Estimated by a model fitted to DFT

rhombohedral LaAlO3 (R-3c), Ca on Al's site next to Nb on Al's site; ML-estimated HSE06 hybrid DFT; pair binding energy (isolated defects minus complex) for Fermi energy at mid-gap: 0.43 eV
wurtzite GaN (P63mc), Lu on Ga's site next to P on N's site; ML-estimated HSE06 hybrid DFT; pair binding energy (isolated defects minus complex) for neutral defects: -0.41 eV
ZnTe (F-43m), Fe on Zn's site next to a vacancy of Te; surrogate HSE06 hybrid DFT; pair binding energy (isolated defects minus complex) for (Fe_Zn–V_Te)^•• from Fe_Zn^× + V_Te^••: 0.25 eV
monoclinic ZrO2 (P21/c), Zn on Zr's site next to interstitial H; ML-HSE06 hybrid DFT; pair binding energy (isolated defects minus complex) for (Zn_Zr–H_i)′ from Zn_Zr′′ + H_i^•: 1.08 eV
bixbyite O3Y2, Ni–F defect pair (Ni_i–F_i); ML-HSE06 hybrid DFT; pair binding energy (isolated defects minus complex) for (F_i–Ni_i)′ from F_i′ + Ni_i^×: 0.28 eV
zinc-blende GaAs (F-43m), Cd on Ga's site next to K on Ga's site; estimated HSE06 hybrid DFT; pair binding energy (isolated defects minus complex) for (Cd_Ga–K_Ga)^× from Cd_Ga′ + K_Ga^× + h⁺: 0.38 eV
Si2N2O (Cmc21), S on N's site next to S on N's site; ML-predicted HSE06 hybrid DFT; pair binding energy (isolated defects minus complex) for neutral defects: 1.99 eV
4H-SiC (P63mc), Al on Si's site next to Cl on C's site; ML-predicted HSE06 hybrid DFT; pair binding energy (isolated defects minus complex) for (Al_Si–Cl_C)^× from Al_Si′ + Cl_C^•: 1.33 eV
zircon (O4SiZr), Sr–P defect pair (SrZr–PSi); ML-HSE06 hybrid DFT; pair binding energy (isolated defects minus complex) for (P_Si–Sr_Zr)^• from P_Si^• + Sr_Zr^×: 0.32 eV
OZn, Ca–As defect pair (CaZn–AsO); ML-predicted HSE06 hybrid DFT; pair binding energy (isolated defects minus complex) for (As_O–Ca_Zn)^• from As_O^• + Ca_Zn^×: 0.03 eV
corundum (Al2O3), Mn–Mg defect pair (Mn_i–Mg_Al); estimated HSE06 hybrid DFT; pair binding energy (isolated defects minus complex) for (Mg_Al–Mn_i)′′ from Mg_Al′ + Mn_i′: -0.18 eV
GaSb, Cl–W defect pair (Cl_i–W_Ga); surrogate HSE06 hybrid DFT; pair binding energy (isolated defects minus complex) for neutral defects: 0.78 eV